Values estimated by a neural network for materials that may not exist (not first-principles results)

Q: What does ML-r2SCAN with HSE06's shift give for glassy Bi₁₁Te₈₁Se₈ (at.%) (remark: a learned potential made the glass; this method failed a lab check)?
A: The predicted Tauc bandgap Eg is 0.57 eV.

Task: estimate the ML-r2SCAN with HSE06's shift result for glassy Hf₀.₅₆La₀.₂₅Al₀.₁₉O₁.₂₃N₀.₃₇ (remark: a learned potential made the glass; this method failed a lab check).
Answer: predicted Tauc bandgap Eg 3.92 eV

Q: What does ML-r2SCAN with HSE06's shift give for glassy (SnO₂)₀.₅₁₉(ZnO)₀.₃₇₆(Ga₂O₃)₀.₀₅₅(La₂O₃)₀.₀₅ (remark: a learned potential made the glass; this method failed a lab check)?
A: The predicted Tauc bandgap Eg is 2.57 eV.

Task: estimate the ML-r2SCAN with HSE06's shift result for amorphous As17Sb28Te35Se20 (remark: a learned potential made the glass; this method failed a lab check).
Answer: predicted Tauc bandgap Eg 0.81 eV